Predictions of a model fitted to DFT for known or invented materials:

## Zn15PdTe15 (space group Pmm2)
ML-HSE06 results
estimated band-gap energy: 1.16 eV

## cubic BaO (100)/anosovite-type Ta3N5 (001) interface
ML-r²SCAN+rVV10 with HSE06 band edges results
valence band lineup (BaO measured from Ta3N5): -1.08 eV

## U2CoIn4Ge2 (001) (space group I4/mmm)
ML-r²SCAN results
specific surface energy: 0.93 J m-2

## ML SnS on an Ir (111) electrode
ML-r²SCAN+rVV10 results
work of adhesion W_adh for rigid separation: 1.86 J m-2

## interface of PbZrO3 with BiScO3 grown on NdScO3(001)
an ML model of a dielectric-dependent hybrid+SOC results
remark: this method failed a lab check
conduction band lineup (BiScO3 measured from PbZrO3): 0.06 eV

## a-Al0.56Si0.3Ti0.14O1.15N0.38
ML-r²SCAN results
remark: a learned potential made the glass
formation energy: -2.54 eV per atom

## PbCuPuS3 (space group P21/m)
ML-HSE06 results
estimated band-gap energy: 1.60 eV

## SrZr3CS5 (space group Cmc21)
ML-r²SCAN results
remark: without LO-TO splitting
highest Γ-point phonon frequency: 693 cm-1

## K2MgF4 (space group C2/m)
ML-r²SCAN+U results
remark: without LO-TO splitting
highest Γ-point phonon frequency: 497 cm-1

## scandium niobate (space group Cmcm)
ML-r²SCAN results
electron effective mass: 0.97 m0

## Mg5SeS4 (space group R-3m), substitutional arsenic impurity at the selenium site (AsSe)
ML-r²SCAN with HSE06 band edges results
remark: further charges may be stable
acceptor ionization energy (0/-1): 1.04 eV

## ZrTaO4 (010) (space group Cmmm)
ML-RPBE results
chlorine adsorption energy calculated with the RPBE functional: -1.71 eV

## C13H19NO7 (space group C2)
ML-r²SCAN+rVV10 results
effective mass of a hole (m*h): 9.6 m0

## LaMg2Ca (space group F-43m)
ML-r²SCAN results
shear modulus of elasticity: 19.8 GPa

## interface of β-Al0.5In0.5GaO3 with β-(Al0.25Ga0.75)2O3 grown on β-Ga2O3(001)
an ML model of a dielectric-dependent hybrid+SOC results
remark: this method failed a lab check
valence band lineup (β-Al0.5In0.5GaO3 measured from β-Al0.5Ga1.5O3): 0.20 eV

## a-HfO2-WO3 (molar ratio 71:29)
ML-r²SCAN+rVV10 results
remark: a learned potential made the glass
Young's modulus: 95 GPa

## Gd3In7 (space group C2/m)
ML-r²SCAN results
ħω_p: 3.54 eV

## Nb2Fe21B6 (space group Fm-3m)
ML-r²SCAN results
compression modulus: 198 GPa

## a-Zr0.72Hf0.28O0.8N0.8
ML-r²SCAN+rVV10 results
remark: a learned potential made the glass
formation energy: -2.65 eV per atom

## amorphous Zn51Ag49 oxide
ML-r²SCAN+rVV10 results
remark: a learned potential made the glass
Young's modulus: 69 GPa

## a-Te58Zr34Ge8
ML-r²SCAN+rVV10 results
remark: a learned potential made the glass
mass density ρm: 5.68 g/cm³

## P63/m Ba4Ta2O9(0001) on P212121 GeF2(101)
ML-r²SCAN+rVV10 results
remark: this method failed a lab check
interfacial work of separation: 0.87 J m-2

## Ba3Hg4Pb7 (space group C2/m)
ML-r²SCAN results
shear modulus of elasticity: 11.8 GPa

## Li3Nb2Ag3Se4S4 (space group P1), Ag on Nb's site
ML-r²SCAN with HSE06 band edges results
remark: further charges may be stable
acceptor ionization energy (0/-1): 1.02 eV